Estimates from a network trained on simulations (not simulated directly)

With ML-r2SCAN+rVV10, we obtain for Mn8Zn5C2N5 (Pmmn, No. 59) a shear modulus of 76 GPa.

With ML-r2SCAN+D4, we obtain for GeSO4 (Pnma) a shear modulus of 19.0 GPa.

With ML-DFT-r2SCAN, we obtain for Zr5CuBi3 intermetallic (F-43m, No. 216) a shear modulus of 54 GPa.

With ML-DFT-r2SCAN, we obtain for Ba3Sn4Ge2 (P-3m1) a shear modulus of 24.7 GPa.

Calculations on olivine-type LiScSiO4 with ML-r2SCAN+rVV10 yield a shear modulus of 70 GPa.

Calculations on Bi2O2(SO4) (C2/c) with ML-DFT-r2SCAN yield a shear modulus of 38.0 GPa.

With ML-DFT-r2SCAN, we obtain for the lutetium iridium arsenide LuIr2As (Pnma, No. 62) a shear modulus of 67 GPa.

Calculations on the indium zinc sulfide InZn6S8 (R-3, No. 148) with ML-r2SCAN+rVV10 yield a shear modulus of 19.1 GPa.

Calculations on the rubidium strontium tin oxide Rb2SrSnO4 (P21, No. 4) with ML-DFT-r2SCAN yield a shear modulus of 15.8 GPa.

Calculations on Hf3Ni2Cu4 (P-62m) with ML-DFT-r2SCAN yield a shear modulus of 55 GPa.

Calculations on the magnesium cobalt oxide MgCo2O4 (P21/c, No. 14) with ML-r2SCAN+U yield a shear modulus of 109 GPa.

Calculations on the copper molybdenum oxide Cu2MoO5 (P-1, No. 2) with ML-r2SCAN+U yield a shear modulus of 33.9 GPa.

Calculations on the barium lithium tin telluride BaLi2SnTe4 (Ama2, No. 40) with ML-r2SCAN+rVV10 yield a shear modulus of 12.3 GPa.

With ML-r2SCAN+rVV10, we obtain for BaCuPS4 (I-4, No. 82) a shear modulus of 12.5 GPa.

With ML-DFT-r2SCAN, we obtain for PtGe2O6 (Pmna, No. 53) a shear modulus of 128 GPa.

Calculations on the lutetium zirconium nitride Lu8Zr7N6 (P-31m, No. 162) with ML-DFT-PBEsol yield a shear modulus of 63 GPa.

With ML-DFT-r2SCAN, we obtain for the copper beryllium gallium oxide CuBe3GaO5 (R3m, No. 160) a shear modulus of 107 GPa.

With ML-DFT-r2SCAN, we obtain for Mg5Ni2Ag9Pd10 intermetallic (Pmm2, No. 25) a shear modulus of 42.0 GPa.

Calculations on MoI3 (P63/mcm) with ML-r2SCAN+U+rVV10 yield a shear modulus of 7.4 GPa.

Calculations on Li(H2SeO3)(HSeO3) (Pc, No. 7) with ML-DFT-r2SCAN yield a shear modulus of 18.1 GPa.

With ML-r2SCAN+rVV10, we obtain for the magnesium tin germanide Mg2SnGe2 (P4/mbm, No. 127) a shear modulus of 17.2 GPa.

Calculations on V4Cr3Zn intermetallic (Pmmm, No. 47) with ML-DFT-r2SCAN yield a shear modulus of 65 GPa.

Calculations on GaAlSeS2 (P3c1, No. 158) with ML-r2SCAN+rVV10 yield a shear modulus of 25.7 GPa.

With ML-DFT-r2SCAN, we obtain for the scandium bismuth selenide Sc4BiSe4 (I4/m, No. 87) a shear modulus of 38.1 GPa.

With ML-DFT-r2SCAN, we obtain for Pt7Al (I4/mmm) a shear modulus of 71 GPa.

Calculations on MgTa2Ru3 (P4/mmm) with ML-DFT-r2SCAN yield a shear modulus of 110 GPa.

Calculations on PbTa5Ni4 intermetallic (I4mm, No. 107) with ML-DFT-r2SCAN yield a shear modulus of 50 GPa.

Calculations on the calcium scandium bismuth telluride CaSc2Bi4Te10 (Cmcm, No. 63) with ML-r2SCAN+rVV10 yield a shear modulus of 18.7 GPa.

Calculations on the zirconium manganese boride ZrMnB4 (P6/mmm, No. 191) with ML-DFT-r2SCAN yield a shear modulus of 199 GPa.

Calculations on Mg6Ti3SeS2N12 (P-6m2, No. 187) with ML-DFT-r2SCAN yield a shear modulus of 95 GPa.

With ML-DFT-r2SCAN, we obtain for Zr2NbGa intermetallic (P4/mmm, No. 123) a shear modulus of 37.9 GPa.

With ML-r2SCAN+rVV10, we obtain for Ba2La2Fe2Te12IrRh (Pmn21, No. 31) a shear modulus of 21.8 GPa.